Ba2Pb2YCu3O8 in P2221 | ML-r²SCAN | hole effective mass m_h*: 0.70 mₑ
Se₁₀SnTe₁₄ in Pm | ML-r²SCAN | hole effective mass m_h*: 0.67 mₑ
Li₂Gd₂Ti₃O₁₀ in I4/mmm | ML-r²SCAN | hole effective mass m_h*: 2.85 mₑ
LiTm₂CuS₄ in C2 | ML-r2SCAN+rVV10 | hole effective mass m_h*: 1.03 mₑ
Ru₃(CO)₆Cl₆·8H₂O in P1̄ | ML-r2SCAN+rVV10 | hole effective mass m_h*: 19.9 mₑ
Si₃HO₆Tb in Pnma | ML-r2SCAN+rVV10 | hole effective mass m_h*: 2.93 mₑ
MgScReN₄ in P4₁22, carriers: holes | ML-HSE06 with spin-orbit coupling where it matters, averaged at 300 K | avg. m_h* at the HSE06 level: 1.93 mₑ
NaCuYCl₆ in C2 | ML-r2SCAN+rVV10 | hole effective mass m_h*: 9.8 mₑ
Ag₃InTiS₄ in P4̄3m | ML-r2SCAN+rVV10 | hole effective mass m_h*: 1.03 mₑ
Rb4SeSO4 in C2/c | ML-r2SCAN+rVV10 | hole effective mass m_h*: 9.6 mₑ
CsRbPtS2 in Imm2 | ML-r2SCAN+rVV10 | hole effective mass m_h*: 1.37 mₑ
SrAs₂O₆ in P3̄1m | ML-r2SCAN, averaged at 300 K, over all directions | average hole effective mass: 6.1 mₑ
sodium triniobate in Pmmn | ML-r²SCAN | hole effective mass m_h*: 4.3 mₑ
ZnAlSiP₃ in Cm | ML-r²SCAN | hole effective mass m_h*: 0.49 mₑ
C5H8BF3Sn2 in P21/m | ML-r2SCAN+rVV10 | hole effective mass m_h*: 2.13 mₑ
ZnSnB2Se6 in R-3 | ML-r²SCAN | hole effective mass m_h*: 0.83 mₑ
Cs₂K₂MgBi₂ in R3̄m | ML-r2SCAN+rVV10 | hole effective mass m_h*: 2.14 mₑ
C₃₆H₁₆N₄O₂ in R32 | ML-r2SCAN+rVV10 | hole effective mass m_h*: 5.0 mₑ
LiPbCoO₄ in Imma | ML-r2SCAN+U | hole effective mass m_h*: 3.6 mₑ
vanadium pentachloride in P2₁/c | ML-r2SCAN+rVV10 | hole effective mass m_h*: 5.0 mₑ
CH4N3K in Pnma | ML-r2SCAN+rVV10 | hole effective mass m_h*: 3.07 mₑ
KLiSi₁₀O₂₁ in P2/c | ML-r2SCAN+rVV10 | hole effective mass m_h*: 8.7 mₑ
CaY₂Se₂Te₂ in P2/m | ML-r2SCAN+rVV10 | hole effective mass m_h*: 0.57 mₑ
MnAlF₆ in P1̄ | ML-r2SCAN+U | hole effective mass m_h*: 7.6 mₑ
BaLiB₃S₆ in P2₁ | ML-r2SCAN+rVV10 | hole effective mass m_h*: 2.52 mₑ
Tl₃PbCl₅ in P2₁2₁2₁ | ML-r2SCAN+rVV10 | hole effective mass m_h*: 1.99 mₑ
BaCaTaRhO6 in C2 | ML-r2SCAN+U | hole effective mass m_h*: 3.07 mₑ
CsBiCd₂Cl₈ in R3̄ | ML-r2SCAN+U+rVV10 | hole effective mass m_h*: 5.5 mₑ
BaVSi₂O₇ in I4/m | ML-r2SCAN+U | hole effective mass m_h*: 16.6 mₑ
LaGaSe₃ in C2/m | ML-r2SCAN+rVV10 | hole effective mass m_h*: 0.71 mₑ
Ba₅Ga₄Se₁₀ in Fmm2 | ML-r2SCAN+rVV10 | hole effective mass m_h*: 2.33 mₑ
Ta₂NiRuSn₂ in I4̄2d | ML-r²SCAN | hole effective mass m_h*: 0.93 mₑ